Formula & Symmetry & Case & Theory & Remark & Result \\
\hline
Hf2Zr2SiGe3 & P-42c & - & ML-r2SCAN & - & modulus of elasticity in tension 195 GPa \\
ordered Sr0.8Ca0.2Te & R-3m, no. 166 & - & ML-r2SCAN+rVV10 and r2SCAN & - & highest infrared-active longitudinal optical mode frequency 197 cm^-1 \\
Al0.0625In0.9375As/In0.3125Ga0.6875As0.1875Sb0.8125 heterojunction on GaAs(001) & - & - & ML-HSE06+SOC & - & predicted band gap of In0.3125Ga0.6875As0.1875Sb0.8125 0.324 eV \\
ordered Hf0.5Zr1.5Au & P4/mmm, no. 123 & - & ML-r2SCAN & - & R(450 nm) 49.5 % \\
purple plague & Fm-3m, no. 225 & - & ML-r2SCAN & - & phonon contribution to the Helmholtz free energy (T = 200 K) 18.2 meV atom⁻¹ \\
a-Ga17Si8Se75 & - & - & ML-r2SCAN+rVV10 & a learned potential made the glass & CN_avg 2.6 \\
F6GaTi & R-3, no. 148 & calculated at 300 K & ML-r2SCAN+U & - & C_V 2.68 MJ/(m³ K) \\
BK2LiO8Sb2 & Pc, no. 7 & - & ML-r2SCAN+SOC & - & conduction-band spin-splitting constant α 0.0597 eV Å \\